Estimates from a network trained on simulations for real and hypothetical materials.

monoclinic B2O10Pb4S (P21/c); ML-r²SCAN; effective longitudinal optical phonon frequency 38.6 meV
cotunnite-type BaH2; ML-r²SCAN; effective longitudinal optical phonon frequency 99.2 meV
Ba5CaTe6 (C2/m); ML-r2SCAN+rVV10 and r2SCAN; effective longitudinal optical phonon frequency 17.8 meV
monoclinic CaGa2O8Si2 (P21); ML-r²SCAN; effective longitudinal optical phonon frequency 58.1 meV
monoclinic AlCuP2Te6 (C2); ML-r2SCAN+rVV10 and r2SCAN; effective longitudinal optical phonon frequency 19.5 meV
orthorhombic AuCdKSe2 (Pcca); ML-r2SCAN+rVV10 and r2SCAN; effective longitudinal optical phonon frequency 15.6 meV
trigonal CN4Ti2 (P-3m1); ML-r²SCAN; effective longitudinal optical phonon frequency 78.8 meV
orthorhombic InLaTe3 (Ama2); ML-r2SCAN+rVV10 and r2SCAN; effective longitudinal optical phonon frequency 17.7 meV
CaGeF6 (R-3); ML-r²SCAN; effective longitudinal optical phonon frequency 53.9 meV
okayamalite (B2Ca2O7Si); ML-r²SCAN; effective longitudinal optical phonon frequency 85.5 meV
rhombohedral RbS2Tm (R-3m); ML-r2SCAN+rVV10 and r2SCAN; effective longitudinal optical phonon frequency 34.4 meV
orthorhombic BaGa7LuO13 (Cmmm); ML-r²SCAN; effective longitudinal optical phonon frequency 55.2 meV
monoclinic Ba2Se2SnTe2 (P21/m); ML-r2SCAN+rVV10 and r2SCAN; effective longitudinal optical phonon frequency 13.4 meV
monoclinic AgBGe2O6 (C2/c); ML-r²SCAN; effective longitudinal optical phonon frequency 57.7 meV
tetragonal Bi2IO4Sm (P4/mmm); ML-r²SCAN; effective longitudinal optical phonon frequency 40.5 meV
rhombohedral Ba7Na2Nb6O27Te2 (R-3m); ML-r²SCAN; effective longitudinal optical phonon frequency 59.1 meV
CaLa2Te4 (Ccc2); ML-r2SCAN+rVV10 and r2SCAN; effective longitudinal optical phonon frequency 18.9 meV
rhombohedral BrNaO3 (R3m); ML-r²SCAN; effective longitudinal optical phonon frequency 40.7 meV
monoclinic K2O7S2 (C2/c); ML-r²SCAN; effective longitudinal optical phonon frequency 36.4 meV
NaGa2(N3)N2 (Cmc21); ML-r²SCAN; effective longitudinal optical phonon frequency 47.5 meV
monoclinic Ce2Rb5S8Tl5 (C2/m); ML-r²SCAN; effective longitudinal optical phonon frequency 22.0 meV
Na2SnO3 (C2/c); ML-r²SCAN; effective longitudinal optical phonon frequency 64.3 meV
trigonal F6PbZn2 (P-31m); ML-r2SCAN+rVV10 and r2SCAN; effective longitudinal optical phonon frequency 40.5 meV
SrMgSiO4 (Pnma); ML-r²SCAN; effective longitudinal optical phonon frequency 62.2 meV
tetragonal AlIn2Sb3 (I-4m2); ML-r2SCAN+rVV10 and r2SCAN; effective longitudinal optical phonon frequency 24.7 meV
rhombohedral BiInMg2O6 (R3); ML-r²SCAN; effective longitudinal optical phonon frequency 67.1 meV
rhombohedral CCdO3 (R-3c); ML-r²SCAN; effective longitudinal optical phonon frequency 45.4 meV
monoclinic NaP2Se6V (C2); ML-r2SCAN+rVV10 and r2SCAN; effective longitudinal optical phonon frequency 21.9 meV
rhombohedral Ag3F3O3W (R3); ML-r²SCAN; effective longitudinal optical phonon frequency 32.0 meV
TeOF2 (P21); ML-r²SCAN; effective longitudinal optical phonon frequency 46.7 meV
rhombohedral In7Se10 (R32); ML-r2SCAN+rVV10 and r2SCAN; effective longitudinal optical phonon frequency 18.0 meV
monoclinic BaF5In (P21/c); ML-r²SCAN; effective longitudinal optical phonon frequency 38.3 meV